Machine-learning estimates for materials that may not exist:

With ML-r2SCAN, we obtain for the monoclinic CaZrSi2Ag2(10-1) surface (Pm, No. 6) a WF of 3.67 eV.